According to ML-DFT (r2SCAN), an amorphous SiO2/HfO2 stack with an oxide layer whose cations are 75% holmium and 25% dysprosium (remark: a learned potential made the glass; this method failed a lab check; the HfO2 is largely crystalline) has a threshold shift of -0.352 V.